ML estimates for materials that may not exist.

| formula | symmetry | theory | electron-polaron binding energy Eb [meV] |
|---|---|---|---|
| tetragonal Al₃Ga₂B₃As₈ | #119 | ML-r²SCAN+rVV10 and r²SCAN | 7 |
| AcW2O7F | P2/c | ML-r²SCAN | 297 |
| RaMnPbN2 | I4/mmm | ML-r²SCAN | 29 |
| orthorhombic antiperovskite Ca₃AsN | - | ML-r²SCAN | 49 |
| monoclinic Fr₆Y₂Zn₂SiS₈ | #6 | ML-r²SCAN | 58 |
| rhombohedral CsPd₂Se₃ | #166 | ML-r²SCAN | 5 |
| monoclinic Sr₂₁B₆N₂₀ | #3 | ML-r²SCAN | 73 |
| rhombohedral TlNdO₂ | #166 | ML-r²SCAN+rVV10 and r²SCAN | 83 |
| rhombohedral In₆MoO₁₂ | #148 | ML-r²SCAN | 232 |
| orthorhombic Rb₂ZrO₃ | #62 | ML-r²SCAN | 133 |
| rhombohedral La₂Tl₂VP₃O₁₄ | #146 | ML-r²SCAN | 310 |
| orthorhombic SrLaNaTe₂Se | #63 | ML-r²SCAN+rVV10 and r²SCAN | 39 |
| orthorhombic Cd₅ZrTi₄O₁₅ | #35 | ML-r²SCAN | 189 |
| Rb2InNpO6 | Fm-3m | ML-r²SCAN | 236 |
| triclinic ZnCoSn₂Bi₄O₁₂ | #2 | ML-r²SCAN | 134 |
| monoclinic FeSi₂₃O₄₈ | #5 | ML-r²SCAN | 273 |
| monoclinic AlSbP₃ | #8 | ML-r²SCAN | 9 |
| hexagonal SrCl₂ | #189 | ML-r²SCAN+rVV10 and r²SCAN | 108 |
| triclinic Cs₅LiH₁₁IrPd | #2 | ML-r²SCAN | 145 |
| rhombohedral BaCaNF | #160 | ML-r²SCAN | 109 |
| orthorhombic CdSr₃O₄ | #31 | ML-r²SCAN | 99 |
| AlGaSe3 | C2/c | ML-r²SCAN+rVV10 and r²SCAN | 22 |
| Ca3O4 | P42/mbc | ML-r²SCAN | 213 |
| Sr2GeTe2S2 | P-1 | ML-r²SCAN+rVV10 and r²SCAN | 30 |
| trigonal Ba₂CaSe₃ | #164 | ML-r²SCAN+rVV10 and r²SCAN | 48 |
| Li2CdBr4 | Cmmm | ML-r²SCAN | 79 |
| ThNiSb | F-43m | ML-r²SCAN+rVV10 and r²SCAN | 4 |
| orthorhombic MgZn₃O₄ | #31 | ML-r²SCAN | 69 |
| HgBe3O4 | Pmn21 | ML-r²SCAN | 105 |
| orthorhombic CaAu₂O₄ | #63 | ML-r²SCAN | 67 |
| orthorhombic Sr₂LaGaO₅ | #74 | ML-r²SCAN | 145 |
| Sc2Hf5O13 | R3 | ML-r²SCAN | 398 |